According to ML-HSE06, CuFeTeSe (Pmm2) has a sub-gap reflectivity R of 0.30. According to ML-HSE06, BaMgCr4O8 (Cc) has a sub-gap reflectivity R of 0.12. At the ML-r²SCAN level, PdSnSe (Pca2_1) shows a sub-gap reflectivity R of 0.46. According to ML-r2SCAN and r2SCAN+rVV10, BaScSe2F (P4/mmm) has a sub-gap reflectivity R of 0.18. At the ML-r²SCAN level, AgSr2F5 (Cmcm) shows a sub-gap reflectivity R of 0.041. According to ML-r²SCAN, Ca2TmTaO6 (Imm2) has a sub-gap reflectivity R of 0.11. According to ML-r²SCAN, CsAlAs2Se5 (P1) has a sub-gap reflectivity R of 0.16. According to ML-r²SCAN, Nd3TaO7 (P-1) has a sub-gap reflectivity R of 0.13. According to ML-HSE06, Lu5Sc3O12 (I2_12_12_1) has a sub-gap reflectivity R of 0.10. According to ML-r²SCAN, Sr5(TaO4)3Cl (P63/m) has a sub-gap reflectivity R of 0.09. According to ML-r²SCAN, ordered Zr0.75Ti0.25O2 (Pca2_1) has a sub-gap reflectivity R of 0.16. According to ML-HSE06, MgFe(PO4)F2 (P21/c) has a sub-gap reflectivity R of 0.07. At the ML-HSE06 level, EuBr2 (europium(II) bromide) (P4/n) shows a sub-gap reflectivity R of 0.10. According to ML-r²SCAN, La7YAl4Ag4Se20 (Cmc2_1) has a sub-gap reflectivity R of 0.22. According to ML-HSE06, Sr2NdTaSe6 (P2_1/c) has a sub-gap reflectivity R of 0.24. According to ML-r²SCAN, MgInSiN3 (Cc) has a sub-gap reflectivity R of 0.14. According to ML-r2SCAN+U and HSE06, MnZrS3 (R-3) has a sub-gap reflectivity R of 0.24. At the ML-HSE06 level, Y2GeTeO8 (I-4) shows a sub-gap reflectivity R of 0.10. According to ML-HSE06, BaLu2ZnO5 (Pnma) has a sub-gap reflectivity R of 0.11. According to ML-r²SCAN, HoAgS2 (P3m1) has a sub-gap reflectivity R of 0.18. According to ML-r2SCAN and r2SCAN+rVV10, Sr5As2OS (Pnnm) has a sub-gap reflectivity R of 0.18. At the ML-r²SCAN level, Pr3Ge2O7F3 (P2_1) shows a sub-gap reflectivity R of 0.09. According to ML-HSE06, RaLaScO4 (I4mm) has a sub-gap reflectivity R of 0.12. At the ML-r²SCAN level, La2O3 (lanthanum oxide) (Pnnm) shows a sub-gap reflectivity R of 0.12. According to ML-HSE06, CdMoF6 (R-3) has a sub-gap reflectivity R of 0.043. At the ML-r²SCAN level, Pb12Ti11TcO36 (P4mm) shows a sub-gap reflectivity R of 0.18. According to ML-HSE06, Mn3Fe4Ti6O24 (P-1) has a sub-gap reflectivity R of 0.18. At the ML-HSE06 level, Hf2RuPdSb2 (I-42d) shows a sub-gap reflectivity R of 0.35. At the ML-HSE06 level, Rb2Se (rubidium selenide) (Fm-3m) shows a sub-gap reflectivity R of 0.08. At the ML-HSE06 level, Mg4Se3S (Pmn21) shows a sub-gap reflectivity R of 0.12. According to ML-r²SCAN, Ca6GaRh(BO3)6 (R-3) has a sub-gap reflectivity R of 0.09. According to ML-HSE06, Cu2InO5 (P-1) has a sub-gap reflectivity R of 0.22.